Estimates, from a fitted model

# ML-estimated bandgap [electron-volts]; ML-estimated Young's modulus [gigapascals]; ML-estimated atomic volume Ω [Å³]; ML-estimated isotropic shear modulus [gigapascals]
Bi0.19Sb1.81Se2.73S0.27: 1.08, 37.0, 26.8, 15.0
Cs2NaCl3: 7.82, 22.9, 32.8, 9.0
NaCe0.75La0.25P2Se6: 1.89, 37.4, 25.9, 14.4
KMoCrNa3O8: 3.25, 46.3, 15.09, 18.3
RbZnAsSe3: 1.88, 28.1, 28.9, 10.9
HoFe0.8Cr0.2O3: 1.98, 216, 11.34, 83
K2Mg(SnSe3)2: 1.99, 27.1, 30.1, 10.5
LiCoW2O8: 2.44, 147, 10.77, 59